ML estimates for known or invented materials (not simulated directly):

Cs6ZnSn4Bi6O21 [C2/m] by ML-r²SCAN => electron effective mass 0.68 m_e
yttrium arsenate(001) surface [I41/a] by ML-r²SCAN+rVV10 => ionization potential 7.69 eV